# Machine-learning estimates (not calculations)

According to ML-r2SCAN+rVV10 with HSE06 band edges, monolayer WSe₂ supported on TaS₂ (remark: this method failed a lab check) has an n-SBH of 1.94 eV.

At the ML-r2SCAN+rVV10 with HSE06 band edges level, monolayer MoSe2 on In(101) (remark: this method failed a lab check) shows an n-SBH of 0.41 eV.